Estimates, from a fitted model

# ML-estimated hardness [GPa]; ML-estimated Debye temperature [kelvin]
B1.1Rh0.95Li0.05: 16.4 515
FeP4Au: 9.4 484
Cr2Pt3: 3.58 346
Ce0.4Ga3.6: 3.76 282
Pb3Cu: 1.06 119
Bi2Ni: 2.18 158
Co1.6Cr0.4FeGe: 6.1 400
GeNiRuFe: 4.51 339